Estimated by a model fitted to DFT

crystal & method & remark & ideal work of separation [J/m²] \\
\hline
interface between zinc(0001) and dimolybdenum nitride (001) & ML-predicted r2SCAN+rVV10 & this method has passed no lab check, and failed one on pairs that react & 2.27 \\
I4/mmm Mn2Au(110) on Im-3m V(111) & ML-predicted r2SCAN+rVV10 & - & 3.65 \\
iron(110)/antimony telluride (0001) stack & ML-predicted r2SCAN+rVV10 & this method failed a lab check: work of separation & 1.45 \\
scandium monoselenide (100)/calcium cyanamide (01$\bar{1}$2) stack & ML-predicted r2SCAN+rVV10 & this method failed a lab check: work of separation & 0.77 \\
Ti$_2$InN(0001)/strontium fluoride (111) stack & ML-predicted r2SCAN+rVV10 & this method failed a lab check: work of separation & 0.7 \\
P4/mmm NbRu(101) on I4/mmm HfH2(112) & ML-predicted r2SCAN+rVV10 & - & 3.03 \\
vanadium diboride (10$\bar{1}$1)/barium hexafluorogermanate (01$\bar{1}$2) stack & ML-predicted r2SCAN+rVV10 & this method failed a lab check: work of separation & 0.67 \\
tetraindium triselenide (010)/TiPtGe(100) stack & ML-predicted r2SCAN+rVV10 & - & 1 \\
HfW$_2$(110)/K$_3$OI(100) stack & ML-predicted r2SCAN+rVV10 & this method failed a lab check: work of separation & 2.39 \\
Co$_2$MnGe(100)/aluminum carbide (0001) stack & ML-predicted r2SCAN+rVV10 & this method failed a lab check: work of separation & 2.72 \\
vanadium nitride (100)/TaMoN(001) stack & ML-predicted r2SCAN+rVV10 & - & 1.45 \\
P63/mmc Be(0001) on Fm-3m Co2MnAl(111) & ML-predicted r2SCAN+rVV10 & - & 4.79 \\
aluminum(100)/Ti$_3$B$_4$(001) stack & ML-predicted r2SCAN+rVV10 & - & 3.15 \\
Pm-3n Nb3Sn(110) on Fd-3m PrPt2(110) & ML-predicted r2SCAN+rVV10 & - & 4.67 \\
Ca(111) on In2O3(0001) (corundum structure) & ML-predicted r2SCAN+rVV10 & this method failed a lab check: a work of adhesion's change between two substrates & 3.03 \\
NbPd$_3$(101)/lithium telluride (111) stack & ML-predicted r2SCAN+rVV10 & this method failed a lab check: work of separation & 1.29 \\
Zr$_5$Te$_4$(110)/NdSF(001) stack & ML-predicted r2SCAN+rVV10 & this method failed a lab check: work of separation & 0.87 \\
tin(IV) fluoride (001)/zinc selenide (110) stack & ML-predicted r2SCAN+rVV10 & - & 0.19 \\
Ce$_2$N$_2$Se(01$\bar{1}$1)/thallium bismuth sulfide (10$\bar{1}$1) stack & ML-predicted r2SCAN+rVV10 & - & 0.7 \\
Ni$_3$Ge(110)/dinickel silicide (001) stack & ML-predicted r2SCAN+rVV10 & - & 5.51 \\
P-4m2 AlInAs2(100) [zincblende (110)] on Pm-3m CsPbCl3(100) & ML-predicted r2SCAN+rVV10 & - & 0.6 \\
I4/mcm Mo5Ge3(110) on Fm-3m NbC(100) & ML-predicted r2SCAN+rVV10 & - & 2.58 \\
calcium sulfate (100)/magnesium germanide (110) stack & ML-predicted r2SCAN+rVV10 & - & 0.73 \\
protactinium nitride (100)/silver oxide (100) stack & ML-predicted r2SCAN+rVV10 & this method failed a lab check: work of separation & 4.6 \\
interface between CuPd(110) and strontium fluoride (111) & ML-predicted r2SCAN+rVV10 & this method failed a lab check: a work of adhesion's change between two substrates & 0.58 \\
fcc cobalt(111)/lead(111) stack & ML-predicted r2SCAN+rVV10 & - & 2.39 \\
Fm-3m Al(111) on Fm-3m PbF2(111) & ML-predicted r2SCAN+rVV10 & this method failed a lab check: work of separation & 0.8 \\
lithium(110)/molybdenum diphosphide (010) stack & ML-predicted r2SCAN+rVV10 & - & 2.1 \\
rhodium(111)/barium hexafluorosilicate (11$\bar{2}$0) stack & ML-predicted r2SCAN+rVV10 & this method failed a lab check: work of separation & 0.41 \\
dititanium nitride (110)/cubic tantalum nitride (100) stack & ML-predicted r2SCAN+rVV10 & - & 4 \\
iron(111)/cadmium tin phosphide (110) stack & ML-predicted r2SCAN+rVV10 & this method failed a lab check: work of separation & 2.62 \\
zirconium carbide (100)/Mo$_3$Al$_2$C(110) stack & ML-predicted r2SCAN+rVV10 & - & 3.13 \\